Learned estimates of DFT results for possibly hypothetical materials (not simulated directly)

Calculations on amorphous Ta55Nb23Ti22 oxide with ML-r2SCAN with HSE06's shift (remark: a learned potential made the glass; this method failed a lab check) yield an estimated E<sub>g</sub> (Tauc) of 4.3 eV.

With ML-r2SCAN with HSE06's shift, we obtain for a-As<sub>53</sub>Te<sub>47</sub> (remark: a learned potential made the glass; this method failed a lab check) an estimated E<sub>g</sub> (Tauc) of 0.7 eV.

Calculations on amorphous Si51B49 oxynitride with 35% N with ML-r2SCAN with HSE06's shift (remark: a learned potential made the glass; this method failed a lab check) yield an estimated E<sub>g</sub> (Tauc) of 5.3 eV.

With ML-r2SCAN with HSE06's shift, we obtain for a-Nb<sub>0.44</sub>B<sub>0.36</sub>Te<sub>0.14</sub>Si<sub>0.06</sub>O<sub>2.04</sub> (remark: a learned potential made the glass; this method failed a lab check) an estimated E<sub>g</sub> (Tauc) of 4.1 eV.